C₅H₁₂ClN [C2] | ML-r2SCAN+rVV10 | effective mass (holes): 7.6 m_e
H₄Cl₇Br [P3m1] | ML-r2SCAN+rVV10 | effective mass (holes): 4.1 m_e
Lu₂(C₂O₄)₃·6H₂O [P2₁/c] | ML-r2SCAN+rVV10 | effective mass (holes): 11.1 m_e
LaInOSe2 [Aem2] | ML-DFT-r2SCAN | effective mass (holes): 0.93 m_e
C₂₂H₂₆N₄O₂Po₂ [P1̄] | ML-r2SCAN+rVV10 | effective mass (holes): 4.8 m_e
Y₄N₂Te₃ [Pnnm] | ML-DFT-r2SCAN | effective mass (holes): 0.47 m_e
rhombohedral pyrochlore La₃Zn₂Sb₃O₁₄ | ML-DFT-r2SCAN | effective mass (holes): 2.48 m_e
AcGaSO₆ [P3̄1c] | ML-DFT-r2SCAN | effective mass (holes): 3.16 m_e
SrCaPtO₄ [I4mm] | ML-r2SCAN+U | effective mass (holes): 2.01 m_e
C₁₂H₈INO₂ [Fdd2] | ML-r2SCAN+rVV10 | effective mass (holes): 6.3 m_e
CsNdHg2Te4Se4 [C2/c] | ML-r2SCAN+rVV10 | effective mass (holes): 0.96 m_e
Fr3Ac2SiBi2Br11 [Pca21] | ML-r2SCAN+rVV10 | effective mass (holes): 1.24 m_e
monoclinic terbium oxyhydroxide | ML-DFT-r2SCAN | effective mass (holes): 1.51 m_e
Fr₂OsCl₆ [Fm3̄m] | ML-r2SCAN+rVV10 | effective mass (holes): 8.5 m_e
Sn₂ZnO₂Br₂ [Cmm2] | ML-r2SCAN+rVV10 | effective mass (holes): 1.25 m_e
ordered Cs₀.₅Rb₀.₅CoCl₄ [P1̄] | ML-r2SCAN+U | effective mass (holes): 9.1 m_e
PbY₂S₄ [Cmcm] | ML-DFT-r2SCAN | effective mass (holes): 0.99 m_e
RbBaScF₆ [Imma] | ML-DFT-r2SCAN | effective mass (holes): 10.7 m_e
NbO2F [Pbcm] | ML-r2SCAN+rVV10 | effective mass (holes): 2.39 m_e
Ba₃As₂Se₈ [P2₁/c] | ML-r2SCAN+rVV10 | effective mass (holes): 0.86 m_e
KGdZnSe3 [Cmcm] | ML-DFT-r2SCAN | effective mass (holes): 0.83 m_e
Fr₈Sc₂O₇ [P2₁/c] | ML-r2SCAN+rVV10 | effective mass (holes): 7.3 m_e
CaAs₂O₄ [Pnma] | ML-DFT-r2SCAN | effective mass (holes): 2.69 m_e
ScCd₄InF₁₄ [P1̄] | ML-DFT-r2SCAN | effective mass (holes): 6.9 m_e